Estimates for ideal, clean interfaces

Pna21 ZnGeN2(010)/Fm-3m KF(100) junction
functional: ML-predicted r2SCAN+rVV10
work of separation: 0.86 J/m²

P63/mmc V2AlC(0001) on P63mc MoN(11-20)
functional: ML-predicted r2SCAN+rVV10
work of separation: 5.17 J/m²

Cmcm ZrGe2(010)/Fddd Ag2SO4(011) junction
functional: ML-predicted r2SCAN+rVV10
remark: this method failed a lab check: work of separation
work of separation: 1.73 J/m²

P63/mmc Tm(10-10)/P63/mmc Ti3Al(10-10) junction
functional: ML-predicted r2SCAN+rVV10
work of separation: 3 J/m²

Fm-3m Ag(100)/Pm-3m ScAl3(110) junction
functional: ML-predicted r2SCAN+rVV10
work of separation: 2.28 J/m²

Sb(0001) on TaN-ended TaN(10−11) (tungsten carbide structure)
functional: ML-predicted r2SCAN+rVV10
remark: this method has passed no lab check, and failed one on pairs that react
work of separation: 1.47 J/m²

P42/nmc Zn3P2(100)/Cmcm Sr2Ta2O7(010) junction
functional: ML-predicted r2SCAN+rVV10
work of separation: 0.85 J/m²

Fm-3m MgSe(100) on Pm-3m KZnF3(110)
functional: ML-predicted r2SCAN+rVV10
work of separation: 0.78 J/m²

NiAl(110) on TiO2(100) (rutile structure)
functional: ML-predicted r2SCAN+rVV10
remark: this method failed a lab check: a work of adhesion's change between two substrates
work of separation: 0.75 J/m²

P63/mmc V2GaC(0001)/P21/m PbTi3O7(001) junction
functional: ML-predicted r2SCAN+rVV10
remark: this method failed a lab check: work of separation
work of separation: 2.98 J/m²

Fm-3m Co(111) on Pnma SrZnO2(100)
functional: ML-predicted r2SCAN+rVV10
remark: this method failed a lab check: work of separation
work of separation: 1.57 J/m²

TiAl(101) deposited on ZnF2(110)
functional: ML-predicted r2SCAN+rVV10
remark: this method failed a lab check: a work of adhesion's change between two substrates
work of separation: 1.17 J/m²